# Surrogate-model predictions for real and hypothetical materials

ML-DFT-r2SCAN gives ScTh₂PN₂Te in R3m a shear modulus of 52 GPa.

ML-DFT-r2SCAN predicts that Hf2Si on InGaP2(001) has a γ_int of 0.15 J m⁻².

ML-DFT-r2SCAN gives SrBiSe(VSe₄) in P1̄ an electron band mass of 2.20 m_e.

ML-r2SCAN+rVV10 predicts that Ta3Ti5Nb2Se20 in P-3m1 has a formation energy per atom of -1.12 eV per atom.

ML-r2SCAN+rVV10 predicts that Ca(111) on ZnO(10−10) (wurtzite structure) (remark: this method failed a lab check) has a work of separation (WoS) of 2.00 J m⁻².

ML-r2SCAN+rVV10 predicts that the BeSiSb₂ (001) surface in I4̄2d (from the bulk band edges) has an IP of 4.82 eV.

ML-r2SCAN+rVV10 predicts that C₉H₁₁Cl₃N₆Pt in P2₁/m has an electron band mass of 4.8 m_e.

ML-r2SCAN+rVV10 predicts that double-layer GaGeSe (remark: this method failed a lab check) has an interlayer separation energy of 0.251 J m⁻².

ML-PBE0 predicts that CaHfZr₃TiO₁₁ in P1̄ has a predicted band gap E_g of 5.82 eV.

ML-r2SCAN with HSE06's shift gives non-crystalline Sb₃₃As₂₆Te₄₁ (remark: a learned potential made the glass; this method failed a lab check) a predicted Tauc gap of 0.55 eV.

ML-DFT-r2SCAN predicts that MgSc₅S₆ in C2/m has a formation energy per atom of -2.04 eV per atom.

ML-r2SCAN+rVV10 predicts that the interface between Sb(0001) and Al-terminated AlB₂(0001) (remark: this method failed a lab check) has a work of separation (WoS) of 0.59 J m⁻².